ML-TASK gives CdMo3S4 (space group P1) a predicted band gap of 1.26 eV.

ML-r2SCAN+rVV10 gives amorphous Te62Ga35Sb3 (remark: a learned potential made the glass) a formation energy of -0.22 eV/atom.

ML-r2SCAN+rVV10 predicts that Ti4SnSe8 (space group P-3m1) (remark: without LO-TO splitting) has a highest zone-center phonon of 291 cm⁻¹.

ML-r2SCAN predicts that KBa16Cu15O24 (space group Cm) has a hole mass of 16.5 m_e.

ML-r2SCAN gives La12Zn2In3 (space group I4/mmm) a predicted band gap of 0.00 eV.

ML-r2SCAN+rVV10 with HSE06 band edges predicts that P42/mnm CoF2(100) on F-43m AlP(110) has a valence offset (film less substrate) of -1.96 eV.

ML-HSE06 predicts that Ca8In2Ag3As3O18 (space group C2/c) has a predicted band gap of 2.67 eV.

ML-r2SCAN+rVV10 with HSE06 band edges predicts that the cubic ThN(100)/wurtz-kesterite Ag2ZnSiS4(010) contact (remark: this method failed a lab check) has an electron barrier of 0.62 eV.

ML-r2SCAN+rVV10 with HSE06 band edges predicts that 1L-SnO in contact with ZrSiS (remark: this method failed a lab check) has an electron barrier of 2.55 eV.

ML-r2SCAN+rVV10 gives tetragonal Fe2B(101) deposited on PbFCl-type LaSF(001) (remark: this method failed a lab check) a work of separation of 1.43 J/m².

ML-r2SCAN with HSE06 band edges gives a Sc3CoC4 contact to InAlAs2(001) (remark: this method failed a lab check) an electron barrier of 0.33 eV.

ML-r2SCAN+rVV10 gives amorphous SnO2-Ga2O3-In2O3-ZnO (12.8 mol% Ga2O3, 11 mol% ZnO and 9.1 mol% In2O3, balance SnO2) (remark: a learned potential made the glass) a formation energy of -1.79 eV/atom.